Estimates for ideal, clean interfaces

{"compound": "Pm-3m Cu3Au(111) on Fd-3m YIr2(111)", "method": "estimated r²SCAN+rVV10", "ideal work of separation (W_sep) [J m-2]": 3.3}
{"compound": "K2PtCl4(001) covered by YGa2(0001)", "method": "estimated r²SCAN+rVV10", "remark": "this method failed a lab check: work of separation", "ideal work of separation (W_sep) [J m-2]": 2.3}
{"compound": "Na(110) on BN(0001) (layered boron nitride structure)", "method": "estimated r²SCAN+rVV10", "remark": "this method failed its lab check", "separation work [J m-2]": 0.2}
{"compound": "YGa2(10-11) covered by Ta2GaC(0001)", "method": "estimated r²SCAN+rVV10", "ideal work of separation (W_sep) [J m-2]": 3.6}
{"compound": "LaZn5(0001) covered by FePt(100)", "method": "estimated r²SCAN+rVV10", "ideal work of separation (W_sep) [J m-2]": 3.4}
{"compound": "Cu(111) covered by TaP(001)", "method": "estimated r²SCAN+rVV10", "ideal work of separation (W_sep) [J m-2]": 4.3}
{"compound": "CaMoO4(101) covered by Ta3AlC2(0001)", "method": "estimated r²SCAN+rVV10", "remark": "this method failed a lab check: work of separation", "ideal work of separation (W_sep) [J m-2]": 1.4}
{"compound": "I41md NbAs(001) on I4/mmm Y2BiO2(101)", "method": "estimated r²SCAN+rVV10", "ideal work of separation (W_sep) [J m-2]": 2.2}
{"compound": "Co2Si(101) covered by Pb(100)", "method": "estimated r²SCAN+rVV10", "ideal work of separation (W_sep) [J m-2]": 2.3}
{"compound": "Zr3Te(101) covered by Nb2GaC(0001)", "method": "estimated r²SCAN+rVV10", "ideal work of separation (W_sep) [J m-2]": 3.2}
{"compound": "SnTe(111) covered by CaF2(111)", "method": "estimated r²SCAN+rVV10", "ideal work of separation (W_sep) [J m-2]": 0.2}
{"compound": "Li(111) covered by V6C5(0001)", "method": "estimated r²SCAN+rVV10", "ideal work of separation (W_sep) [J m-2]": 2.9}
{"compound": "Ba2TiSi2O8(100) covered by Cu3Al(001)", "method": "estimated r²SCAN+rVV10", "remark": "this method failed a lab check: work of separation", "ideal work of separation (W_sep) [J m-2]": 1.1}
{"compound": "NbSb2(10-1) covered by TiAl3(112)", "method": "estimated r²SCAN+rVV10", "ideal work of separation (W_sep) [J m-2]": 1.6}
{"compound": "BaAg2(011) covered by Nb2GaC(10-10)", "method": "estimated r²SCAN+rVV10", "ideal work of separation (W_sep) [J m-2]": 1.2}
{"compound": "P63/mmc Os(0001) on P63/mmc PdTe(0001)", "method": "estimated r²SCAN+rVV10", "ideal work of separation (W_sep) [J m-2]": 3.2}